Estimated by a model fitted to DFT

| formula | space group | system | method | remark | result |
|---|---|---|---|---|---|
| HfO2 | No. 29 | Sr–Al defect pair (Sr(Hf)–Al(Hf)) | estimated HSE06 | - | binding energy Eb ((Al(Hf)–Sr(Hf)) (q = 0) formed from Al(Hf) (q = 0) + Sr(Hf) (q = 0), isolated defects minus complex) 1.45 eV |
| LaAlO3 | R-3c | S migration by the interstitial mechanism, rhombohedral, charge +2 | estimated HSE06 | - | migration barrier 1.52 eV |
| CaF2 | No. 225 | Mg–Cu defect pair (Mg(Ca)–Cu(Ca)) | surrogate HSE06 | - | binding energy Eb ((Cu(Ca)–Mg(Ca)) (q = 0) formed from Cu(Ca) (q = 0) + Mg(Ca) (q = 0), isolated defects minus complex) 0.32 eV |
| tetragonal ZrO2 | - | diffusion of O-site N via O vacancies, charge state -1 | surrogate r2SCAN | - | migration barrier 2.32 eV |
| monoclinic Ga2O3 | - | In–As defect pair (In(Ga)–As(Ga)) | surrogate HSE06 | - | binding energy Eb ((As(Ga)–In(Ga)) (q = 0) formed from As(Ga) (q = 0) + In(Ga) (q = 0), isolated defects minus complex) 0.05 eV |
| GaP | - | K–Cl defect pair (K(Ga)–Cl(P)) | estimated HSE06 | shallow levels aren't counted | transition level ε(0/−) measured from the VBM 2.1 eV |
| theta-Al2O3 | - | Zn–Be defect pair (Zn(Al)–Be(Al)) | surrogate HSE06 | - | binding energy Eb (Fermi energy at mid-gap, isolated defects minus complex) -0.49 eV |
| 4H-SiC | - | Cu(i) diffusion, charge state -1 | ML-predicted r2SCAN | - | migration barrier 0.93 eV |
| h-BN | No. 194 | N–Mn defect pair (N(B)–Mn(B)) | estimated HSE06 | shallow levels aren't counted | transition level ε(2+/+) measured down from the CBM 4.91 eV |
| GaN | - | vacancy–Si defect pair (V(Ga)–Si(Ga)) | ML-HSE06 | shallow levels aren't counted | transition level ε(−/2−) measured from the VBM 1.88 eV |
| C-type Sc2O3 | - | vacancy–Ti defect pair (V(O)–Ti(Sc)) | ML-predicted HSE06 | shallow levels aren't counted | transition level ε(0/−) measured from the VBM 4.9 eV |
| GaAs | - | Ta(i) diffusion, charge state +1 | ML-r2SCAN | - | migration barrier 1.55 eV |
| Si2N2O | Cmc21 | B on Si's site next to Ge on Si's site | ML-HSE06 | shallow levels aren't counted | transition level ε(0/−) measured from the VBM 1.12 eV |
| Ge | Fd-3m | Ta migration by the vacancy mechanism, diamond-cubic, on Ge's site, paired with a vacancy of Ge, charge -1 | ML-estimated r2SCAN | - | migration barrier 1.69 eV |
| TiO2 | P42/mnm | F migration by the vacancy mechanism, rutile, on O's site, paired with a vacancy of O, charge +3 | estimated HSE06 | - | migration barrier 1.07 eV |
| zinc-blende ZnS | No. 216 | S–Sr defect pair (S(i)–Sr(Zn)) | ML-predicted HSE06 | - | binding energy Eb (Fermi energy at mid-gap, isolated defects minus complex) 0.26 eV |
| molybdenite (MoS2) | No. 194 | Na–Ga defect pair (Na(i)–Ga(Mo)) | surrogate HSE06 | - | binding energy Eb (Fermi energy at the conduction band edge, isolated defects minus complex) 1.33 eV |
| MgO | - | Au(i) diffusion, charge state +3 | ML-predicted r2SCAN | - | migration barrier 1.56 eV |
| CuAu-I ordered GaInAs2 | No. 115 | Hf–F defect pair (Hf(Ga)–F(As)), an ordered alloy | surrogate HSE06 | - | binding energy Eb ((F(As)–Hf(Ga)) (q = +3) formed from F(As) (q = +2) + Hf(Ga) (q = +1), isolated defects minus complex) -0.21 eV |
| GaSb | - | S(i) diffusion, charge state -2 | surrogate r2SCAN | - | migration barrier 1.14 eV |
| cubic Y2O3 | Ia-3 | N on O's site next to W on Y's site | ML-predicted HSE06 | shallow levels aren't counted | transition level ε(4+/3+) measured from the VBM 0.95 eV |
| hexagonal La2O3 | - | Cl–Al defect pair (Cl(O)–Al(La)) | ML-estimated HSE06 | - | binding energy Eb ((Al(La)–Cl(O)) (q = 0) formed from Al(La) (q = -1) + Cl(O) (q = +1), isolated defects minus complex) 0.93 eV |
| InP | - | Cl–B defect pair (Cl(i)–B(In)) | ML-predicted HSE06 | - | binding energy Eb ((B(In)–Cl(i)) (q = +1) formed from B(In) (q = 0) + Cl(i) (q = +1), isolated defects minus complex) 0.58 eV |
| beta-Si3N4 | P63/m | C on N's site next to Sr on Si's site | ML-estimated HSE06 | - | binding energy Eb ((C(N)–Sr(Si)) (q = -1) formed from C(N) (q = 0) + Sr(Si) (q = -1), isolated defects minus complex) 1.35 eV |
| SnO2 | P42/mnm | As migration by the vacancy mechanism, rutile, on Sn's site, paired with a vacancy of Sn, charge -3 | ML-estimated r2SCAN | - | migration barrier 2.81 eV |
| cubic BAs | F-43m | Cu on B's site next to a vacancy of B | estimated HSE06 | - | binding energy Eb ((Cu(B)–V(B)) (q = -1) formed from Cu(B) (q = -1) + V(B) (q = 0), isolated defects minus complex) 0.99 eV |
| bixbyite In2O3 | No. 206 | W–Be defect pair (W(In)–Be(In)) | estimated HSE06 | - | binding energy Eb ((Be(In)–W(In)) (q = +2) formed from Be(In) (q = -1) + W(In) (q = +3), isolated defects minus complex) 1.45 eV |
| HfZrO4 | Pc | Si on Zr's site next to Zn on Zr's site, an ordered alloy | ML-predicted HSE06 | - | binding energy Eb ((Si(Zr)–Zn(Zr)) (q = -4) formed from Si(Zr) (q = -2) + Zn(Zr) (q = -2), isolated defects minus complex) 0.03 eV |
| ZnTe | - | Co–F defect pair (Co(i)–F(Te)) | ML-predicted HSE06 | - | binding energy Eb (Fermi energy at the conduction band edge, isolated defects minus complex) 0.77 eV |
| rutile GeO2 | P42/mnm | C on O's site next to Si on Ge's site | ML-predicted HSE06 | - | binding energy Eb ((C(O)–Si(Ge)) (q = 0) formed from C(O) (q = 0) + Si(Ge) (q = 0), isolated defects minus complex) 0.02 eV |
| Si | - | Zn–Sc defect pair (Zn(Si)–Sc(Si)) | ML-predicted HSE06 | - | binding energy Eb ((Sc(Si)–Zn(Si)) (q = +1) formed from Sc(Si) (q = +1) + Zn(Si) (q = 0), isolated defects minus complex) 1.76 eV |
| α-quartz SiO2 | - | Zn–Y defect pair (Zn(Si)–Y(Si)) | ML-predicted HSE06 | shallow levels aren't counted | transition level ε(0/−) measured from the VBM 2.37 eV |